Every entry in this file is a machine-learned estimate of what the listed functional would return, not a calculated or measured result. Some random noise has been added.

According to ML-estimated r2SCAN, the relaxed work of adhesion for Pt(111) on AlF3(01-12) (rhombohedral trifluoride structure) with an amount of Mg equivalent to 0.80 ML where the two meet (remark: not checked against measurements) equals about 0.80 J/m².
The short answer is that the ML-estimated r2SCAN segregation energy per dopant atom for Te substituting for Si at the junction of RhO2 and Si(110) (remark: an idealized interface) is about -3.6 eV.
With exchange and correlation described by ML-estimated HSE06, the total association energy (energy released when the vacancy and all dopants come together, all species neutral) for a dopant-vacancy complex of composition N3PV in germanium is 6.69 eV.
Modelling an extra Pt atom between lattice sites at the boundary between Si(001) and a film of Hf2Cu (remark: an idealized interface) with ML-estimated r2SCAN, one finds that the interfacial segregation energy (energy at the preferred interface site, taking the semiconductor interior as zero) is about -3.14 eV.
